Approximate values from a learned model for possibly hypothetical materials.

According to ML-r2SCAN+rVV10, 81SiO$_2$–19SrO glass (mol%) (remark: a learned potential made the glass) has a formation energy relative to the pure elements of -3.05 eV/atom.
According to ML-r2SCAN+rVV10, 72.1SiO$_2$–18.6MgO–9.3Al$_2$O$_3$ glass (mol%) (remark: a learned potential made the glass) has a formation energy relative to the pure elements of -3.00 eV/atom.
At the ML-r2SCAN+rVV10 level, 78.2ZrO$_2$–11.7La$_2$O$_3$–10.1SrO glass (mol%) (remark: a learned potential made the glass) shows a formation energy relative to the pure elements of -3.68 eV/atom.
According to ML-r2SCAN+rVV10, amorphous Co70Zr22C8 oxide (remark: a learned potential made the glass) has a formation energy relative to the pure elements of -2.27 eV/atom.
According to ML-r2SCAN+rVV10, amorphous Ni48Ti40Si7Ba5 oxide (remark: a learned potential made the glass) has a formation energy relative to the pure elements of -2.64 eV/atom.
At the ML-DFT (r2SCAN) level, Ni$_{46}$N$_{25}$Hf$_{19}$Si$_{10}$ glass (remark: a learned potential made the glass) shows a formation energy relative to the pure elements of -0.64 eV/atom.
At the ML-r2SCAN+rVV10 level, Ge$_{22}$Se$_{47}$S$_{24}$Te$_7$ glass (remark: a learned potential made the glass) shows a formation energy relative to the pure elements of -0.13 eV/atom.
According to ML-r2SCAN+rVV10, amorphous Fe58Nb42 oxide (remark: a learned potential made the glass) has a formation energy relative to the pure elements of -2.49 eV/atom.
At the ML-r2SCAN+rVV10 level, 31.2In$_2$O$_3$–25Al$_2$O$_3$–43.8SnO$_2$ glass (mol%) (remark: a learned potential made the glass) shows a formation energy relative to the pure elements of -2.20 eV/atom.
According to ML-r2SCAN+rVV10, amorphous As29Sb22Ge14Se35 (remark: a learned potential made the glass) has a formation energy relative to the pure elements of -0.04 eV/atom.
According to ML-r2SCAN+rVV10, amorphous Ta39Co34Al21Si6 oxide (remark: a learned potential made the glass) has a formation energy relative to the pure elements of -2.75 eV/atom.
According to ML-DFT (r2SCAN), non-crystalline Fe$_{68}$P$_{25}$Ni$_7$ (remark: a learned potential made the glass) has a formation energy relative to the pure elements of -0.16 eV/atom.